Compound  Symmetry  Method  Average electron effective mass [m0]
LaBiCdO2F4  I4mm, no. 107  ML-r2SCAN+rVV10  0.53